Estimates, from a fitted model

Columns: ML-estimated Debye temperature [kelvin]; ML-estimated bulk modulus [gigapascals]
Ca0.8Sr0.2Pd3P = 240 116
GeW5B2 = 400 321
CaCoO7Ta2 = 440 150
Ca8Cu3Ag4N5 = 330 70
Cu3Bi4Ce3 = 230 69
ZnNi0.4375Pd1.3125Sb = 210 120
Hg0.7Ba0.3CaSiS4 = 250 45.2
Nd3Al5O12 = 630 177
CoLaC2 (Amm2, orthorhombic) = 450 146
LuF2Sn = 240 69
Hf6Si2Pt = 300 152
KIn9Sn4Rh3 = 210 69
Pd2YCe = 190 77
ReK2Br4O2 = 130 12.0
W5P0.3B2.7 (I4/mcm) = 450 350
Li0.3Nb0.1V0.9S2 = 350 72
Ag3Cu12Er3K = 270 100
Co2BaI9 = 110 11.9
SmAs2Cd2 (I4/mmm, tetragonal) = 240 62
Eu2AsO2 = 270 67
Li5.64Cs0.36FeCl8 = 300 28.0
SrAs2 = 240 41.6
Mg3Sb0.4726In0.0249Bi1.4925Te0.01 = 180 40.9
Ni3ErB = 370 159
LuNi0.6596Si3.13Mn0.0204 = 470 120
Ir2NbGe2 = 240 205
Ni6Co4YP14 = 540 161
CuCo = 390 155
Pb0.6Sn0.4Se0.2Te0.8 (Fm-3m) = 180 42.8
Pd2SnGd = 200 108
K2Se2.98S0.02As3 = 160 15.5
Ba0.6K0.4SbO3 = 450 127